Approximate values from a learned model (not calculations).

Q: What does ML-HSE06 hybrid DFT give for CaRa₄F₁₀ (space group I4/m, no. 87)?
A: The electronic part of the relative permittivity (εel) is 2.3.

Task: estimate the ML-PBEsol+U result for Ni₃CaLi₂O₈ (space group P2₁3, no. 198) (remark: without LO-TO splitting).
Answer: ω_max(Γ) 710 cm⁻¹

Task: estimate the ML-r²SCAN+rVV10 result for P-3m1 Ti₂O(0001) grown on Pm-3m ScAl₃(111) (remark: this method failed a lab check).
Answer: work of separation W_sep 3.7 J/m^2

Task: estimate the ML-r2SCAN meta-GGA result for C₁₃H₉N₃O (space group Cm, no. 8).
Answer: clamped-ion permittivity ε∞ computed with the r2SCAN functional 3.2

Q: What does ML-r2SCAN meta-GGA give for Zn₃CuRu(130) (space group Cmcm, no. 63)?
A: The electron work function is 4.6 eV.

Task: estimate the ML-r²SCAN+rVV10 with HSE06 band edges result for Fm-3m NaBr(100)/R-3m Sr₂NBr(10-14).
Answer: valence band offset (NaBr relative to Sr₂NBr) -2.8 eV

Task: estimate the ML-HSE06 hybrid DFT result for TaMg₄GeO₈ (space group P-31c, no. 163).
Answer: electronic part of the relative permittivity (εel) 3.6

Task: estimate the ML-r2SCAN meta-GGA result for the a-SiO₂/a-HfO₂ heterostructure with a ternary oxide interlayer of 50 cation% Nb and 50 cation% Ti (remark: a learned potential made the glass; this method failed a lab check; the HfO2 is largely crystalline).
Answer: threshold-voltage change (ΔVTH) -0.16 V